Predictions of a model fitted to DFT.

K2LiFeF6 in Fm-3m, cubic | ML-HSE06 | refraction index 1.47
KGa3Te8Cl12 in P222_1, orthorhombic | ML-r2SCAN and r2SCAN+rVV10 | refraction index 2.2
BaGaAlTe4 in P4/nbm, tetragonal | ML-HSE06 | refraction index 2.6
ordered Mg0.5Hg0.5S in I-42d, tetragonal | ML-r²SCAN | refraction index 2.4